Surrogate-model predictions

compound; theory; remark; work of separation [J/m²]
CsCl-type YbIn(100)/bcc W(111) stack; ML-predicted r2SCAN+rVV10; -; 3.4
TaN(10-10) (P-6m2)/tetragonal XeF2(101) stack; ML-predicted r2SCAN+rVV10; this method failed a lab check: work of separation; 1.4